Surrogate-model predictions

crystal  method  work of separation [J/m²]
SiO$_{2}$(10$\bar{1}$1) (P3$_{2}$21) covered by GeO$_{2}$(10$\bar{1}$1) (P3$_{1}$21)  ML-estimated r²SCAN+rVV10  3.53
Tm(10$\bar{1}$0) (P6$_{3}$/mmc) covered by Mo$_{2}$N(100) (I4$_{1}$/amd)  ML-estimated r²SCAN+rVV10  3.41
Fm-3m ScB12(111) on P6322 Ni3N(0001)  ML-estimated r²SCAN+rVV10  5.57
C2/m CuAl(001) on P42/mnm V8N(100)  ML-estimated r²SCAN+rVV10  3.94